Rough figures, taken from calculations and perturbed at random

monoclinic HfO2 (P21/c), complex of Ba substituting for Hf and substitutional N on the O sublattice / approximate HSE06 (remark: the host may rearrange around Ba_Hf–N_O(+3)) / ε(+3/+2) above the valence band maximum 1.62 eV